# Learned estimates of DFT results for materials that may not exist (not calculations)

[ML-r2SCAN meta-GGA] amorphous SiO2/HfO2 with an oxide layer of 75% Eu and 25% Y (remark: a learned potential made the glass; this method failed a lab check; the HfO2 is largely crystalline): gate threshold voltage shift = -0.40 V
[ML-r2SCAN meta-GGA] SiO2/HfO2 (amorphous, oxide dipole layer with Rb/Dy = 75/25) (remark: a learned potential made the glass; this method failed a lab check; the HfO2 is largely crystalline): gate threshold voltage shift = -1.72 V
[ML-r2SCAN meta-GGA] SiO2/HfO2 (amorphous, oxide dipole layer with Te/V = 50/50) (remark: a learned potential made the glass; this method failed a lab check; the HfO2 is largely crystalline): gate threshold voltage shift = -0.66 V
[ML-r2SCAN meta-GGA] SiO2/HfO2 (amorphous, oxide dipole layer with Lu/Ti = 75/25) (remark: a learned potential made the glass; this method failed a lab check; the HfO2 is largely crystalline): gate threshold voltage shift = -0.15 V
[ML-r2SCAN meta-GGA] amorphous SiO2/HfO2 with a mixed-oxide dipole layer (50% Sr, 50% Ce, 3.6×10¹⁴ cations/cm²) (remark: a learned potential made the glass; this method failed a lab check; the HfO2 is largely crystalline): gate threshold voltage shift = -0.73 V
[ML-r2SCAN meta-GGA] SiO2/HfO2 (amorphous, oxide dipole layer with V/B = 75/25) (remark: a learned potential made the glass; this method failed a lab check; the HfO2 is largely crystalline): gate threshold voltage shift = -0.21 V
[ML-r2SCAN meta-GGA] SiO2/HfO2 (amorphous, oxide dipole layer with Pm/B = 75/25) (remark: a learned potential made the glass; this method failed a lab check; the HfO2 is largely crystalline): gate threshold voltage shift = -0.45 V
[ML-r2SCAN meta-GGA] amorphous SiO2/HfO2 with an oxide layer of 75% Te and 25% Dy (remark: a learned potential made the glass; this method failed a lab check; the HfO2 is largely crystalline): gate threshold voltage shift = -0.69 V
[ML-r2SCAN meta-GGA] SiO2/HfO2 (amorphous, oxide dipole layer with Li/Ca = 75/25) (remark: a learned potential made the glass; this method failed a lab check; the HfO2 is largely crystalline): gate threshold voltage shift = -0.85 V
[ML-r2SCAN meta-GGA] SiO2/HfO2 (amorphous, oxide dipole layer with Ge/Li = 50/50) (remark: a learned potential made the glass; this method failed a lab check; the HfO2 is largely crystalline): gate threshold voltage shift = -0.55 V
[ML-r2SCAN meta-GGA] amorphous SiO2/HfO2 with an oxide layer of 50% In and 50% Lu (remark: a learned potential made the glass; this method failed a lab check; the HfO2 is largely crystalline): gate threshold voltage shift = -0.17 V
[ML-r2SCAN meta-GGA] SiO2/HfO2 (amorphous, oxide dipole layer with Ba/Al = 75/25) (remark: a learned potential made the glass; this method failed a lab check; the HfO2 is largely crystalline): gate threshold voltage shift = -1.08 V
[ML-r2SCAN meta-GGA] SiO2/HfO2 (amorphous, oxide dipole layer with Zr/Hg = 75/25) (remark: a learned potential made the glass; this method failed a lab check; the HfO2 is largely crystalline): gate threshold voltage shift = -0.46 V
[ML-r2SCAN meta-GGA] SiO2/HfO2 (amorphous, oxide dipole layer with Li/Ge = 50/50) (remark: a learned potential made the glass; this method failed a lab check; the HfO2 is largely crystalline): gate threshold voltage shift = -0.54 V
[ML-r2SCAN meta-GGA] amorphous SiO2/HfO2 with an oxide layer of 75% Sc and 25% Sm (remark: a learned potential made the glass; this method failed a lab check; the HfO2 is largely crystalline): gate threshold voltage shift = -0.22 V
[ML-r2SCAN meta-GGA] SiO2/HfO2 (amorphous, oxide dipole layer with Tc/Te = 75/25) (remark: a learned potential made the glass; this method failed a lab check; the HfO2 is largely crystalline): gate threshold voltage shift = -0.34 V